Machine-learning estimates, not calculations

1. hexagonal Dy(10-10) deposited on rhombohedral RbLuS2(10-14): ML-estimated r2SCAN+rVV10 (remark: this method failed a lab check: work of separation) interface separation energy 0.97 J/m2
2. Pd(001) coating on TiAl-terminated Ti3AlC(001): ML-estimated r2SCAN+rVV10 (remark: this method has passed no lab check, and failed one on pairs that react) work of interfacial separation per unit area 4.51 J/m2
3. face-centered cubic Rh(111) deposited on α-Ga(001): ML-estimated r2SCAN+rVV10 interface separation energy 3.7 J/m2
4. F-43m CuBr(111)A on Pmn21 Ag3AsS4(010): ML-estimated r2SCAN+rVV10 interface separation energy 0.6 J/m2
5. cubic V3Ge(100) deposited on hexagonal AgCoO2(0001): ML-estimated r2SCAN+rVV10 (remark: this method failed a lab check: work of separation) interface separation energy 2.63 J/m2
6. L12 TmIn3(100) deposited on tetragonal BAsO4(100): ML-estimated r2SCAN+rVV10 (remark: this method failed a lab check: work of separation) interface separation energy 1.65 J/m2
7. hexagonal Pr(0001) deposited on rhombohedral CaCO3(0001): ML-estimated r2SCAN+rVV10 (remark: this method failed a lab check: work of separation) interface separation energy 0.97 J/m2
8. hexagonal Zr(0001) deposited on full-Heusler Co2MnGe(100): ML-estimated r2SCAN+rVV10 interface separation energy 4.94 J/m2
9. I-4 Ni3P(110) on Pm-3m TmIn3(100): ML-estimated r2SCAN+rVV10 interface separation energy 2.46 J/m2
10. P213 CoSi(100) on F-43m AlSb(100): ML-estimated r2SCAN+rVV10 (remark: this method failed a lab check: work of separation) interface separation energy 1.96 J/m2
11. WC-type ZrTe(11-20) deposited on cubic BAs(111)A: ML-estimated r2SCAN+rVV10 (remark: this method failed a lab check: work of separation) interface separation energy 1.64 J/m2
12. Fm-3m Pd(111) on Pm-3m ErMg(111): ML-estimated r2SCAN+rVV10 interface separation energy 4.39 J/m2
13. trigonal MgAl2C2(0001) deposited on orthorhombic ScAlN2(100) [wurtzite (11-20)]: ML-estimated r2SCAN+rVV10 interface separation energy 1.71 J/m2
14. MgCu2-type ScNi2(100) deposited on B1 NdSb(100): ML-estimated r2SCAN+rVV10 interface separation energy 2.09 J/m2
15. cubic V3Sb(110) deposited on cubic MgAu(110): ML-estimated r2SCAN+rVV10 interface separation energy 2.9 J/m2
16. CrB-type TaB(001) deposited on α-CaF2(111): ML-estimated r2SCAN+rVV10 (remark: this method failed a lab check: work of separation) interface separation energy 0.88 J/m2